{"formula": "Cd0.5Zn0.5Se/In0.75Ga0.25P0.375Sb0.625, strained to InP (001)", "xc": "ML-HSE06 with spin–orbit coupling", "remark": "this method failed a lab check", "conduction band offset Ec(second layer) − Ec(first layer) [eV]": 0.12}
{"formula": "MgS", "sg": "P63/mmc", "case": "Br on S's site", "xc": "ML-r2SCAN+rVV10 with HSE06 band edges", "remark": "further charges may be stable", "ε(0/−) − Ev [eV]": 4.10}